# Output of a DFT surrogate (not calculations)

BiW on amorphous HfO2 was studied in ML-r2SCAN meta-GGA (remark: a learned potential made the glass; this method failed a lab check), where its effective work function equals 4.24 eV.
Within ML-r2SCAN meta-GGA, the YNi<sub>4</sub>As (010) surface (Cmmm) is found to have a surface energy of 1.63 J/m².
amorphous Al40B25Ti18Si17 oxide was studied in ML-r2SCAN meta-GGA (remark: a learned potential made the glass), where its static dielectric constant equals 7.47.
ZrTiNi<sub>2</sub>Bi<sub>4</sub>O<sub>12</sub> (Pm) was studied in ML-r2SCAN, without spin-orbit coupling, over all directions, where its electron effective mass equals 0.62 electron masses.
amorphous Ge<sub>0.34</sub>Te<sub>0.17</sub>Se<sub>0.49</sub> was studied in ML-r2SCAN+rVV10 (remark: a learned potential made the glass), where its formation energy equals -0.13 eV/atom.
Within ML-r2SCAN+rVV10, amorphous Zr<sub>0.72</sub>H<sub>0.28</sub> (ρ = 2.329 g/cm³) (remark: a learned potential made the glass) is found to have a formation energy of -0.16 eV/atom.
a NaMgF<sub>3</sub>(010)/MgF<sub>2</sub>(110) junction was studied in ML-r2SCAN+rVV10 with HSE06 band edges, where its valence offset (film less substrate) equals 0.18 eV.
A single S ↔ Mg site swap in MgCdS<sub>2</sub> (C2/m) (charge: 0) was studied in ML-r2SCAN+rVV10, where its energy to exchange two nearby atoms equals 5.06 eV.
Te<sub>3</sub>CuSn (C2/m) was studied in ML-r2SCAN meta-GGA, where its estimated band gap equals 0.00 eV.
Within an ML model of the study of adsorption in HSE06+D4 (starting from r2SCAN's structures), the (110) surface of Ag2Al (Cmcm) is found to have an adsorption energy of H by HSE06+D4 of -0.06 eV.
GdMgScB<sub>2</sub>O<sub>7</sub> (R-3) was studied in ML-HSE06 hybrid DFT, where its electronic permittivity equals 3.23.
Within ML-r2SCAN meta-GGA, amorphous Zr<sub>0.32</sub>Y<sub>0.28</sub>Ti<sub>0.21</sub>Si<sub>0.19</sub>O<sub>1.86</sub> (remark: a learned potential made the glass) is found to have a static dielectric constant of 18.0.